Y₃Mn₂Ni₂Bi₄ (P-3m1) by ML-HSE06 -> estimated band gap 0.00 eV
Cr₆Ge₂B(10-10) (P-62m) by ML-r2SCAN -> workfunction 4.58 eV